Rough figures, taken from calculations and perturbed at random

| Formula | Space group | System | Method | Remark | Result |
|---|---|---|---|---|---|
| monoclinic ZrO2 | P21/c | Ti on Zr's site next to a vacancy of Zr | approximate HSE06 | the host may rearrange around Ti_Zr–v_Zr(-2); Ti_Zr–v_Zr can rearrange into a lower defect | E(-2/-4) - E_VBM 1.61 eV |
| zinc-blende gallium phosphide | F-43m | sulfur–vacancy defect pair (S_P–V_P) | approximate HSE06 | S_P–v_P(-1) can rearrange into a lower defect; the host may rearrange around S_P–v_P(-1); S_P–v_P(-2) can rearrange into a lower defect; S_P–v_P can rearrange into a lower defect | E(-1/-2) - E_VBM 2.67 eV |